Estimates for ideal, clean interfaces

When tetragonal Na2HgO2(001) with a hexagonal WN(0001) overlayer is calculated with ML-r2SCAN+rVV10 (remark: this method failed a lab check: work of separation), the work of separation is 1 J m⁻².
When Fm-3m Rh(100) on Fm-3m Cs2TeCl6(100) is calculated with ML-r2SCAN+rVV10 (remark: this method failed a lab check: work of separation), the work of separation is 0.4 J m⁻².